Machine-learning estimates, not calculations

## monoclinic ZrO2, Co hopping between interstitial positions, triply positive
ML-r²SCAN results
migration barrier: 3.26 eV

## wurtzite AlN, complex of a substitutional La impurity at the Al site and a substitutional Hf impurity at the Al site
estimated HSE06 results
remark: shallow levels aren't counted
(1+/0) charge transition level above the VBM: 4.68 eV